ML estimates for possibly hypothetical materials:

ML-DD-RSH-CAM gives the point defect Zr_{Sc} in monoclinic Sc2GeTe4 (space group No. 12) (remark: further charges may be stable) a (+1/0) CTL above the VBM of 0.74 eV.

ML-r²SCAN+rVV10 with HSE06 band edges predicts that O on Se's site in TeSe2 (space group R-3m) (remark: further charges may be stable) has a (+1/0) CTL above the VBM of 0.11 eV.

ML-HSE06 predicts that Na on Hg's site in Sr2AgHg2Ge2P5 (space group I-42d) (remark: further charges may be stable) has a (+1/0) CTL above the VBM of 0.01 eV.

ML-r²SCAN+rVV10 with HSE06 band edges gives the point defect Fe_{Cd} in tetragonal ordered Hg0.25Cd0.75Te (space group No. 121) (remark: further charges may be stable) a (+1/0) CTL above the VBM of 0.30 eV.

ML-HSE06 gives S on Cl's site in RbCdCl3 (space group Pnma) (remark: further charges may be stable) a (+1/0) CTL above the VBM of 1.75 eV.

ML-HSE06 predicts that the point defect Zr_{Sc} in orthorhombic InScTe3 (space group No. 36) (remark: further charges may be stable) has a (+1/0) CTL above the VBM of 0.83 eV.

ML-HSE06 predicts that the point defect Nb_{Zr} in monoclinic TiZr2SiO8 (space group No. 3) (remark: further charges may be stable) has a (+1/0) CTL above the VBM of 3.62 eV.

ML-r²SCAN with HSE06 band edges predicts that the point defect C_{O} in trigonal Mg2BO3Br (space group No. 150) (remark: further charges may be stable) has a (+1/0) CTL above the VBM of 2.36 eV.

ML-r²SCAN+rVV10 with HSE06 band edges gives the point defect F_{Te} in trigonal SbSiTe3 (space group No. 162) (remark: further charges may be stable) a (+1/0) CTL above the VBM of 0.54 eV.

ML-HSE06 gives As vacancy in GaAs (space group F-43m) (remark: further charges may be stable) a (+1/0) CTL above the VBM of 0.85 eV.

ML-HSE06 gives Ga on Zn's site in AgZn2GaS4 (space group I-42m) (remark: further charges may be stable) a (+1/0) CTL above the VBM of 2.67 eV.

ML-HSE06 predicts that the point defect H_{i} in monoclinic VOF3 (space group No. 14) (remark: further charges may be stable) has a (+1/0) CTL above the VBM of 3.25 eV.

ML-r²SCAN+rVV10 with HSE06 band edges predicts that the point defect N_{O} in laurionite-type BaOHI (remark: further charges may be stable) has a (+1/0) CTL above the VBM of 1.75 eV.

ML-DD-RSH-CAM gives the point defect H_{i} in tetragonal In2GeSe (space group No. 122) (remark: further charges may be stable) a (+1/0) CTL above the VBM of 0.52 eV.

ML-r²SCAN with HSE06 band edges predicts that Se vacancy in K2BaCeSe4 (space group P2/m) (remark: further charges may be stable) has a (+1/0) CTL above the VBM of 1.69 eV.

ML-r²SCAN with HSE06 band edges gives Pr on Cd's site in CdV2O6 (space group C2/m) (remark: further charges may be stable; 4f levels left out) a (+1/0) CTL above the VBM of 2.85 eV.

ML-r²SCAN with HSE06 band edges gives interstitial O in Gd2TiO5 (space group P21/c) (remark: further charges may be stable) a (+1/0) CTL above the VBM of 0.91 eV.

ML-r²SCAN+rVV10 with HSE06 band edges predicts that the point defect La_{Ba} in trigonal Mg2BaAs2 (space group No. 164) (remark: further charges may be stable) has a (+1/0) CTL above the VBM of 1.66 eV.

ML-r²SCAN+rVV10 with HSE06 band edges predicts that interstitial B in C8H9BCuF6N4 (space group P4/nbm) (remark: further charges may be stable) has a (+1/0) CTL above the VBM of 2.33 eV.

ML-r²SCAN+rVV10 with HSE06 band edges predicts that the point defect Ca_{S} in monoclinic Ca3Sr2BaS6 (space group No. 7) (remark: further charges may be stable) has a (+1/0) CTL above the VBM of 2.96 eV.

ML-HSE06 gives the point defect Be_{B} in monoclinic PbNaB5O9 (space group No. 14) (remark: further charges may be stable) a (+1/0) CTL above the VBM of 0.68 eV.

ML-HSE06 gives Cl on O's site in Sr10Ca5Hf2Ge4O27 (space group P1) (remark: further charges may be stable) a (+1/0) CTL above the VBM of 4.59 eV.

ML-DD-RSH-CAM predicts that Y on Cd's site in AgCd2GaSe4 (space group I-42m) (remark: further charges may be stable) has a (+1/0) CTL above the VBM of 1.90 eV.

ML-HSE06 gives F vacancy in LiCdFeF6 (space group P-31c) (remark: further charges may be stable) a (+1/0) CTL above the VBM of 4.11 eV.